CuBe2AlTe4 (Pm), temperature: 300 by ML-r2SCAN+rVV10 → mean lattice thermal conductivity with one isotope of each element at 300 K by the Boltzmann equation in r2SCAN 11.3 W/(m K)
V2SrBa2O8 (R-3m) by ML-r²SCAN → bulk modulus 82 GPa
hexagonal C (0001) deposited on scheelite-type CaZnF4 (101) by ML-r2SCAN+rVV10 with HSE06 band edges (remark: this method failed a lab check) → electron barrier 3.16 eV
AuIn2 in contact with 4H-SiC (000-1) by ML-r2SCAN with HSE06 band edges (remark: this method failed a lab check) → electron barrier 2.32 eV
largely disordered Ba3Al/a-Al2O3 by ML-r²SCAN (remark: a learned potential made the glass; this method failed a lab check) → effective work function 3.13 eV
Pd6Ag6Fe3Ga4In8 (P1) by ML-r²SCAN → formation energy -0.18 eV per atom
InSbO3 (P-3m1) by ML-r2SCANh (remark: without LO-TO splitting) → highest zone-center phonon frequency 711 cm⁻¹
Er4Tb2Te3Se6 (C2), H interstitial defect, in the growth regime where the defect forms most readily by ML-r2SCAN with HSE06 band edges (remark: further charges may be stable) → formation energy with Fermi level in mid gap 1.55 eV
Al2Rh4Mg (I4/mmm) by ML-r²SCAN → shear modulus 77 GPa
amorphous Si33Sb5Te48Se14 by ML-r2SCAN+D3 (remark: a learned potential made the glass) → formation energy -0.07 eV/atom
Dy2Ge3S3 (P63/mmc) by ML-r²SCAN → resistivity at 300 K 39.3 μΩ cm
Re5WSc3 (R-3m), (0001) face by ML-r²SCAN → work function 2.88 eV
Ni3Mo (F-43m), neutral Mo monovacancy, μ_Mo at the Mo-rich limit by ML-r²SCAN → formation energy 1.49 eV
Al6Fe6Sc (Immm), (001) face by an ML model of the study of adsorption in HSE06+D4 (starting from r2SCAN's structures) → adsorption energy of O by HSE06+D4 -1.79 eV
tetragonal Sr4P2O (001)/cuprite Cu2O (110) heterointerface by ML-r2SCAN+rVV10 with HSE06 band edges → valence offset (film less substrate) 0.60 eV
PdSn8Cu11In2Zr6 (I-42m) by ML-r²SCAN → plasma frequency 2.22 eV